Surrogate-model predictions

crystal & symmetry & system & functional & remark & result \\
\hline
4H-SiC & P63mc & F on C's site next to interstitial C & ML-hybrid DFT (HSE06) & - & binding energy (positive if they attract) (F_C(+1) + C_i(0) → F_C–C_i(+1)) 4.32 eV \\
InGaZnO$_{4}$ (IGZO) & P2/m & complex of a substitutional tungsten impurity at the indium site and a vanadium interstitial, alloy with ordered site occupancy & ML-predicted hybrid DFT (HSE06) & - & binding energy (positive if they attract) (W_In(+3) + vanadium_i(+2) → W_In–vanadium_i(+5)) -1.37 eV \\
HfO2 & Pca21 & As on O's site next to Sr on Hf's site & estimated hybrid DFT (HSE06) & - & binding energy (positive if they attract) (As_O(-1) + Sr_Hf(-2) → As_O–Sr_Hf(-3)) -0.28 eV \\
zinc-blende gallium(III) phosphide & F$\bar{4}$3m & hafnium-tellurium pair (Hf$_{\mathrm{Ga}}$–Te$_{\mathrm{P}}$) & estimated hybrid DFT (HSE06) & - & binding energy (positive if they attract) (Hf_Ga(+1) + Te_P(+1) → Hf_Ga–Te_P(+2)) -0.44 eV \\
sphalerite (zinc(II) sulfide) & - & chlorine-fluorine pair (Cl$_{\mathrm{S}}$–F$_{\mathrm{S}}$) & ML-estimated hybrid DFT (HSE06) & shallow levels aren't counted & transition level above valence band (+2/0) 2.24 eV \\
zincite (zinc(II) oxide) & - & aluminum-manganese pair (Al$_{\mathrm{Zn}}$–Mn$_{\mathrm{i}}$) & ML-hybrid DFT (HSE06) & - & binding energy (positive if they attract) (Al_Zn(+1) + Mn_i(+2) → Al_Zn–Mn_i(+3)) -1.1 eV \\
cubic indium sesquioxide & - & aluminum-carbon pair (Al$_{\mathrm{In}}$–C$_{\mathrm{In}}$) & estimated hybrid DFT (HSE06) & - & binding energy (positive if they attract) (Fermi level at the host's own trapped hole's level) 0.47 eV \\
MgO (magnesia) & Fm$\bar{3}$m & gallium-indium pair (Ga$_{\mathrm{Mg}}$–In$_{\mathrm{Mg}}$) & estimated hybrid DFT (HSE06) & - & binding energy (positive if they attract) (between neutral defects) 1.2 eV \\
bulk 2H-tungsten disulphide & - & interstitial gallium (Ga$_{\mathrm{i}}$) diffusion, +1 charge state & surrogate DFT (r2SCAN) & - & migration barrier 1.3 eV \\
diamond cubic silicon & - & chlorine-lithium pair (Cl$_{\mathrm{i}}$–Li$_{\mathrm{i}}$) & ML-predicted hybrid DFT (HSE06) & - & binding energy (positive if they attract) (Cl_i(0) + Li_i(+1) + e⁻ → Cl_i–Li_i(0)) 0.68 eV \\
wurtzite aluminum nitride & P6$_{3}$mc & tungsten-zirconium pair (W$_{\mathrm{Al}}$–Zr$_{\mathrm{Al}}$) & ML-hybrid DFT (HSE06) & shallow levels aren't counted & transition level above valence band (+1/0) 3.99 eV \\
GaN & P63mc & Se migration by the interstitial mechanism, wurtzite, charge 0 & ML-predicted hybrid DFT (HSE06) & - & migration barrier 1.29 eV \\
monoclinic zirconium oxide & - & hafnium-sulfur pair (Hf$_{\mathrm{Zr}}$–S$_{\mathrm{O}}$) & surrogate hybrid DFT (HSE06) & - & binding energy (positive if they attract) (Fermi level at the conduction band's bottom) 0.06 eV \\
beta-gallia & C2/m & arsenic-tin pair (As$_{\mathrm{Ga}}$–Sn$_{\mathrm{Ga}}$) & ML-estimated hybrid DFT (HSE06) & - & binding energy (positive if they attract) (Fermi level at the conduction band's bottom) 0.05 eV \\
diamond-cubic carbon & - & interstitial chromium (Cr$_{\mathrm{i}}$) diffusion, neutral & ML-predicted hybrid DFT (HSE06) & - & migration barrier 2.23 eV \\
zinc-blende InP & F-43m & N on P's site next to a vacancy of In & ML-hybrid DFT (HSE06) & - & binding energy (positive if they attract) (N_P(0) + v_In(-1) → N_P–v_In(-1)) 0.39 eV \\
ZrSiO4 & I41/amd & Be migration by the interstitial mechanism, zircon-type, charge +2 & ML-DFT (r2SCAN) & - & migration barrier 0.54 eV \\
alpha-quartz GeO2 & P3121 & Na on Ge's site next to S on O's site & ML-estimated hybrid DFT (HSE06) & - & binding energy (positive if they attract) (between neutral defects) 3.88 eV \\
corundum (aluminium oxide) & - & arsenic-carbon pair (As$_{\mathrm{Al}}$–C$_{\mathrm{O}}$) & ML-estimated hybrid DFT (HSE06) & - & binding energy (positive if they attract) (As_Al(+2) + C_O(0) → As_Al–C_O(+2)) 1.77 eV \\
bixbyite yttrium(III) oxide & - & interstitial cadmium (Cd$_{\mathrm{i}}$) diffusion, neutral & estimated hybrid DFT (HSE06) & - & migration barrier 1.05 eV \\
cubic boron nitride & - & calcium-fluorine pair (Ca$_{\mathrm{B}}$–F$_{\mathrm{N}}$) & ML-predicted hybrid DFT (HSE06) & - & binding energy (positive if they attract) (between neutral defects) 5.88 eV \\
rutile TiO2 & P42/mnm & interstitial Li next to interstitial N & surrogate hybrid DFT (HSE06) & shallow levels aren't counted & transition level above valence band (+4/+3) 0.79 eV \\
zinc-blende gallium antimonide & - & diffusion of gallium-site lithium via gallium vacancies, +1 charge state & ML-DFT (r2SCAN) & - & migration barrier 1.31 eV \\
alpha-germanium & - & silicon-germanium pair (Si$_{\mathrm{Ge}}$–Ge$_{\mathrm{i}}$) & ML-estimated hybrid DFT (HSE06) & shallow levels aren't counted & transition level above valence band (+2/0) 0.36 eV \\